Estimates from a network trained on simulations (not first-principles results).

At the ML model of a learned potential level, a-SiO2-Y2O3-Al2O3 (molar ratio 65.8:24.2:10.1) shows a density of 3.46 g cm⁻³.